ML-DFT (r2SCAN) gives YCu4Sn3 [R-3m] an E_f of -0.18 eV/atom.
ML-DFT (r2SCAN) predicts that Ca3Sr2Sn3 [Cmcm] has an E_f of -0.71 eV/atom.